Estimated by a model fitted to DFT

1. Si(111) covered by InTe(111): ML-predicted r2SCAN+rVV10 (remark: this method failed a lab check: work of separation) separation work 1.7 J m⁻²
2. Pt$_3$Ge(112) covered by YPt$_2$(110): ML-predicted r2SCAN+rVV10 separation work 4.1 J m⁻²
3. Cmcm ScGe(111) on R-3 ZnSnF6(01-12): ML-predicted r2SCAN+rVV10 (remark: this method failed a lab check: work of separation) separation work 1.1 J m⁻²
4. MgCl$_2$(0001) covered by AuSn$_4$(001): ML-predicted r2SCAN+rVV10 (remark: this method failed a lab check: work of separation) separation work 0.2 J m⁻²
5. NaI(100) covered by WS$_2$(0001): ML-predicted r2SCAN+rVV10 separation work 0.2 J m⁻²
6. Mo(100) covered by Rh(110): ML-predicted r2SCAN+rVV10 separation work 5.4 J m⁻²
7. film of TiAl(101) on K-terminated KMgF$_3$(001): ML-predicted r2SCAN+rVV10 (remark: this method failed a lab check: a work of adhesion's change between two substrates) ideal work of separation (W$_{sep}$) 0.4 J m⁻²
8. AlSb(110) covered by Cr(110): ML-predicted r2SCAN+rVV10 (remark: this method failed a lab check: work of separation) separation work 2.2 J m⁻²
9. Lu$_2$Si$_2$O$_7$(110) covered by Ti$_3$O(10-10): ML-predicted r2SCAN+rVV10 (remark: this method failed a lab check: work of separation) separation work 1.7 J m⁻²
10. Ba$_2$TiO$_4$(10-1) covered by NiSb$_2$(010): ML-predicted r2SCAN+rVV10 (remark: this method failed a lab check: work of separation) separation work 0.8 J m⁻²
11. LaRh$_2$(100) covered by Ru$_5$Si$_3$(010): ML-predicted r2SCAN+rVV10 separation work 3.9 J m⁻²
12. film of Fm-3m Cs2PtCl6(111) on P63/mmc MnTe(0001): ML-predicted r2SCAN+rVV10 separation work 0.2 J m⁻²
13. film of R-3 BaSnF6(11-20) on P21/c LaVO4(011): ML-predicted r2SCAN+rVV10 separation work 0.7 J m⁻²
14. film of Sr(111) on ReO$_3$(110): ML-predicted r2SCAN+rVV10 (remark: this method has passed no lab check, and failed one on pairs that react) ideal work of separation (W$_{sep}$) 2.6 J m⁻²
15. Al(100) covered by VP(10-10): ML-predicted r2SCAN+rVV10 separation work 2.1 J m⁻²
16. Sc$_3$InN(111) covered by ScPd$_3$(111): ML-predicted r2SCAN+rVV10 separation work 3.4 J m⁻²
17. GaSb(100) covered by hexagonal NbN(10-10): ML-predicted r2SCAN+rVV10 (remark: this method failed a lab check: work of separation) separation work 0.7 J m⁻²
18. Li$_2$PdO$_2$(001) covered by DyH$_2$(110): ML-predicted r2SCAN+rVV10 (remark: this method failed a lab check: work of separation) separation work 1.4 J m⁻²
19. film of Pd(111) on ZrO2-terminated BaZrO$_3$(001): ML-predicted r2SCAN+rVV10 (remark: this method failed a lab check: a work of adhesion's change between two substrates) ideal work of separation (W$_{sep}$) 1.4 J m⁻²
20. YIr$_2$(100) covered by YPt$_2$(110): ML-predicted r2SCAN+rVV10 separation work 3.3 J m⁻²
21. Im-3m Nb(110) on C2/m MgV2O6(10-1): ML-predicted r2SCAN+rVV10 (remark: this method failed a lab check: work of separation) separation work 3.1 J m⁻²
22. Im-3m Mo(110) on C2/m Pt3Si(10-1): ML-predicted r2SCAN+rVV10 separation work 4.2 J m⁻²
23. Hf(10-10) covered by LuPd(100): ML-predicted r2SCAN+rVV10 separation work 3.6 J m⁻²
24. P213 PtAl(111) on I41/amd Sn(110): ML-predicted r2SCAN+rVV10 separation work 2.4 J m⁻²